compound, space group, method, linear-in-k valence-band spin-splitting parameter [eV Å]
KPSe2S, "Immm, #71", ML-r²SCAN + SOC, 0.0000
Rb3AsO3S, "P21/m, #11", ML-r²SCAN + SOC, 0.0000